Machine-learning estimates, not calculations

| formula | method | remark | result |
|---|---|---|---|
| R-3 ZnPdF6(0001) on Fm-3m PbS(111) | ML-estimated r²SCAN+rVV10 | - | ideal work of separation (W_sep) 1.2 J m⁻² |
| C(111) [Fd3̄m] covered by GeO₂(101) [P4₂/mnm] | ML-estimated r²SCAN+rVV10 | - | ideal work of separation (W_sep) 4.9 J m⁻² |
| Co(0001) on NiSi(210) (MnP structure) | ML-estimated r²SCAN+rVV10 | this method has passed no lab check, and failed one on pairs that react | separation work 3.5 J m⁻² |
| Ni₃Se₂(112̄0) [R32] covered by Al(100) [Fm3̄m] | ML-estimated r²SCAN+rVV10 | - | ideal work of separation (W_sep) 3.4 J m⁻² |